Surrogate-model predictions

rhombohedral As(0001)/bcc Na(111) junction / ML-estimated r2SCAN+rVV10 / W_sep: 0.78 J/m²
cubic ZrRu(110)/thortveitite-type Lu2Si2O7(110) junction / ML-estimated r2SCAN+rVV10 (remark: this method failed a lab check: work of separation) / W_sep: 1.39 J/m²
Cmcm ZrSi(010) on P42/mnm RuO2(100) / ML-estimated r2SCAN+rVV10 / W_sep: 3.4 J/m²
Be(0001) bonded to NaTaO3(001) / ML-estimated r2SCAN+rVV10 (remark: this method failed a lab check: a work of adhesion's change between two substrates) / W_sep: 0.88 J/m²
cubic LaZn(110)/orthorhombic CsS(010) junction / ML-estimated r2SCAN+rVV10 (remark: this method failed a lab check: work of separation) / W_sep: 1.14 J/m²
tetragonal Sn(100)/cubic RuAl(100) junction / ML-estimated r2SCAN+rVV10 / W_sep: 4.44 J/m²
bcc Mo(110)/hexagonal CrSi2(10-10) junction / ML-estimated r2SCAN+rVV10 (remark: this method failed a lab check: work of separation) / W_sep: 4.7 J/m²
tetragonal Ta2Se(001)/tetragonal PtS(101) junction / ML-estimated r2SCAN+rVV10 (remark: this method failed a lab check: work of separation) / W_sep: 0.72 J/m²
NaTl-type LiGa(111)/tetragonal SnO(001) junction / ML-estimated r2SCAN+rVV10 (remark: this method failed a lab check: work of separation) / W_sep: 0.39 J/m²
P4/mbm Nb3Si2(100) on P2/c InNbO4(11-1) / ML-estimated r2SCAN+rVV10 (remark: this method failed a lab check: work of separation) / W_sep: 2.55 J/m²
orthorhombic YGe(001)/trigonal CaMg2Sb2(0001) junction / ML-estimated r2SCAN+rVV10 (remark: this method failed a lab check: work of separation) / W_sep: 1.15 J/m²
orthorhombic RuSb2(010)/ilmenite-type CaSnO3(01-12) junction / ML-estimated r2SCAN+rVV10 / W_sep: 0.75 J/m²
trigonal ZrTe2(0001)/rhombohedral Ti8C5(0001) junction / ML-estimated r2SCAN+rVV10 / W_sep: 2.17 J/m²
cubic TiRu(100)/C40 TaGe2(0001) junction / ML-estimated r2SCAN+rVV10 / W_sep: 4.47 J/m²
Cmcm NbB(010) on P4/nmm CaHBr(001) / ML-estimated r2SCAN+rVV10 (remark: this method failed a lab check: work of separation) / W_sep: 0.43 J/m²
Nb(110) on MoO2(100) (tugarinovite structure) / ML-estimated r2SCAN+rVV10 (remark: this method has passed no lab check, and failed one on pairs that react) / W_sep: 3.15 J/m²
orthorhombic PdGe(101)/tetragonal FeNi(100) junction / ML-estimated r2SCAN+rVV10 / W_sep: 3.52 J/m²
Pm-3m NdB6(111) on Pm-3n Nb3Au(110) / ML-estimated r2SCAN+rVV10 / W_sep: 3.28 J/m²
Pm-3m BaMoO3(111) on Pnma Pd3B(010) / ML-estimated r2SCAN+rVV10 / W_sep: 3.19 J/m²
tetragonal NbPd3(112)/tetragonal AgInSe2(101) junction / ML-estimated r2SCAN+rVV10 (remark: this method failed a lab check: work of separation) / W_sep: 1.96 J/m²
Fm-3m Ag(111) on Fm-3m NbN(100) / ML-estimated r2SCAN+rVV10 / W_sep: 1.48 J/m²
orthorhombic W2C(010)/tetragonal HfO2(100) junction / ML-estimated r2SCAN+rVV10 (remark: this method failed a lab check: work of separation) / W_sep: 2.53 J/m²
face-centered cubic Ag(111)/orthorhombic BaZnF4(110) junction / ML-estimated r2SCAN+rVV10 (remark: this method failed a lab check: work of separation) / W_sep: 0.4 J/m²
Ni(001) bonded to NaTaO3(120) / ML-estimated r2SCAN+rVV10 (remark: this method failed a lab check: a work of adhesion's change between two substrates) / W_sep: 1.31 J/m²